Estimates, from a fitted model

For each compound: ML-estimated enthalpy of formation ΔH_f [eV/atom]; ML-estimated shear modulus μ [GPa]
MgSb: -0.37, 23.4
Cs(AgTe)2: -0.53, 9.5
Al0.97B0.03N: -1.6, 133
NaRbBr4: -1.3, 4.74
CsGaH4: -0.25, 5.2
Zr3Mo2O: -1.0, 70
Au3P11: -0.10, 38.3
Ni2SiS4: -0.63, 40.5
K2BaO2: -1.9, 20.0
NbZn13: -0.11, 49.7
YbIO: -2.8, 23.5
Au2MnSi: -0.16, 26.0
BaTl2S2: -1.2, 13.8
H2Zn: 0.04, 15.6
BaCrTe4: -0.80, 14.3
TeS: 0.00, 12.4
Bi2Au: -0.02, 18.9
Sb1.96Cu0.04S3: -0.28, 15.6
Na2PbCl6: -1.4, 6.1
Cu12Te13P4: -0.10, 14.4
Si0.05Se0.95: -0.04, 8.4
Cs3KCl3F13: -1.7, 5.8
Cu51Eu14: -0.12, 30.2